Surrogate-model predictions for possibly hypothetical materials (not first-principles results).

We ran ML-r2SCAN on the (110) surface of Ti4VC4N (I4/m) and found that its γ_surf is 2.11 J/m².
We ran ML-r2SCAN on a (111)-oriented cubic AgHf3 surface (Pm-3n) and found that its γ_surf is 1.95 J/m².
When a (110)-oriented Heusler GeNi2Zn surface is calculated with ML-r2SCAN, the γ_surf is 1.14 J/m².
We ran ML-r2SCAN on a (30-31)-oriented hexagonal HSSc surface (P-6m2) and found that its γ_surf is 1.16 J/m².